Predictions of a model fitted to DFT for materials that may not exist (not simulated directly).

interface of In0.25Ga0.75As0.75P0.25 with GaAs grown on Zn0.3125Mg0.6875S(001)
functional: ML-HSE06 + SOC
remark: this method failed a lab check
E_c(GaAs) - E_c(In0.25Ga0.75As0.75P0.25): 0.13 eV

Si0.0625Ge0.9375/Si0.59375Ge0.40625 on Ge(110)
functional: ML-HSE06 + SOC
remark: this method failed a lab check
E_c(Si0.59375Ge0.40625) - E_c(Si0.0625Ge0.9375): -0.19 eV

In0.1875Ga0.8125As0.6875Sb0.3125/InP on GaSb(110)
functional: ML-HSE06 + SOC
remark: this method failed a lab check
E_c(InP) - E_c(In0.1875Ga0.8125As0.6875Sb0.3125): 0.18 eV

In0.5625Ga0.4375As/Al0.6875Ga0.3125Sb on GaAs0.3125Sb0.6875(001)
functional: ML-HSE06 + SOC
remark: this method failed a lab check
E_c(Al0.6875Ga0.3125Sb) - E_c(In0.5625Ga0.4375As): 1.06 eV

In0.25Ga0.75N/In0.0625Al0.9375N on AlN(10−10)
functional: ML-HSE06 + SOC
remark: this method failed a lab check
E_c(In0.0625Al0.9375N) - E_c(In0.25Ga0.75N): 1.54 eV

interface of GaAs0.875P0.125 with In0.375Ga0.625P grown on InP(001)
functional: ML-HSE06 + SOC
remark: this method failed a lab check
E_c(In0.375Ga0.625P) - E_c(GaAs0.875P0.125): 0.24 eV

In0.125Al0.6875Ga0.1875Sb/In0.75Ga0.25P on In0.5Al0.5As(110)
functional: ML-HSE06 + SOC
remark: this method failed a lab check
E_c(In0.75Ga0.25P) - E_c(In0.125Al0.6875Ga0.1875Sb): -0.38 eV

interface of Si0.59375Ge0.40625 with Si0.125Ge0.875 grown on Ge(110)
functional: ML-HSE06 + SOC
remark: this method failed a lab check
E_c(Si0.125Ge0.875) - E_c(Si0.59375Ge0.40625): 0.20 eV

interface of Al0.4375Ga0.5625As with Zn0.5Cd0.5Se grown on Ge(110)
functional: ML-HSE06 + SOC
remark: this method failed a lab check
E_c(Zn0.5Cd0.5Se) - E_c(Al0.4375Ga0.5625As): -0.73 eV

interface of Zn0.25Mg0.75Te with ZnSe0.25Te0.75 grown on MgSe0.25Te0.75(110)
functional: ML-HSE06 + SOC
remark: this method failed a lab check
E_c(ZnSe0.25Te0.75) - E_c(Zn0.25Mg0.75Te): -0.81 eV

In0.9375Al0.0625As0.9375Sb0.0625/In0.3125Al0.5Ga0.1875Sb on InP(001)
functional: ML-HSE06 + SOC
remark: this method failed a lab check
E_c(In0.3125Al0.5Ga0.1875Sb) - E_c(In0.9375Al0.0625As0.9375Sb0.0625): 0.98 eV

interface of Hg0.5Zn0.5Te with CdS0.1875Te0.8125 grown on CdTe(110)
functional: ML-HSE06 + SOC
remark: this method failed a lab check
E_c(CdS0.1875Te0.8125) - E_c(Hg0.5Zn0.5Te): 0.25 eV

Si0.09375Ge0.90625/Si0.25Ge0.6875Sn0.0625 on Si(001)
functional: ML-HSE06 + SOC
remark: this method failed a lab check
E_c(Si0.25Ge0.6875Sn0.0625) - E_c(Si0.09375Ge0.90625): -0.11 eV

Si0.21875Ge0.78125/Si0.125Ge0.875 on Si0.3125Ge0.6875(001)
functional: ML-HSE06 + SOC
remark: this method failed a lab check
E_c(Si0.125Ge0.875) - E_c(Si0.21875Ge0.78125): 0.03 eV

interface of AlAs with In0.8125Al0.1875As0.9375P0.0625 grown on InP(001)
functional: ML-HSE06 + SOC
remark: this method failed a lab check
E_c(In0.8125Al0.1875As0.9375P0.0625) - E_c(AlAs): -0.50 eV

interface of Al0.6875Ga0.3125Sb with In0.5Al0.5As0.3125Sb0.6875 grown on In0.125Al0.875Sb(001)
functional: ML-HSE06 + SOC
remark: this method failed a lab check
E_c(In0.5Al0.5As0.3125Sb0.6875) - E_c(Al0.6875Ga0.3125Sb): -0.43 eV

interface of In0.8125Ga0.1875As with MgSe grown on InP(001)
functional: ML-HSE06 + SOC
remark: this method failed a lab check
E_c(MgSe) - E_c(In0.8125Ga0.1875As): 1.18 eV

interface of In0.375Al0.0625Ga0.5625P with Cd0.3125Mg0.6875S grown on AlAs0.4375P0.5625(001)
functional: ML-HSE06 + SOC
remark: this method failed a lab check
E_c(Cd0.3125Mg0.6875S) - E_c(In0.375Al0.0625Ga0.5625P): -0.23 eV

interface of In0.25Ga0.75As with Sn grown on Ge(110)
functional: ML-HSE06 + SOC
remark: this method failed a lab check
E_c(Sn) - E_c(In0.25Ga0.75As): -0.01 eV

interface of GaAs0.5625Sb0.4375 with Al0.375Ga0.625As0.375Sb0.625 grown on In0.25Ga0.75As(001)
functional: ML-HSE06 + SOC
remark: this method failed a lab check
E_c(Al0.375Ga0.625As0.375Sb0.625) - E_c(GaAs0.5625Sb0.4375): 0.35 eV

interface of Al0.5625Ga0.4375P with In0.0625Al0.0625Ga0.875P grown on GaAs0.3125P0.6875(001)
functional: ML-HSE06 + SOC
remark: this method failed a lab check
E_c(In0.0625Al0.0625Ga0.875P) - E_c(Al0.5625Ga0.4375P): 0.27 eV

In0.1875Al0.0625Ga0.75As/MgS on GaAs(110)
functional: ML-HSE06 + SOC
remark: this method failed a lab check
E_c(MgS) - E_c(In0.1875Al0.0625Ga0.75As): 0.62 eV

interface of In0.1875Al0.8125As0.75Sb0.25 with InAs0.875Sb0.125 grown on AlAs0.4375Sb0.5625(110)
functional: ML-HSE06 + SOC
remark: this method failed a lab check
E_c(InAs0.875Sb0.125) - E_c(In0.1875Al0.8125As0.75Sb0.25): -0.97 eV

interface of GaSb with In0.1875Al0.8125As0.375Sb0.625 grown on GaSb(001)
functional: ML-HSE06 + SOC
remark: this method failed a lab check
E_c(In0.1875Al0.8125As0.375Sb0.625) - E_c(GaSb): 0.32 eV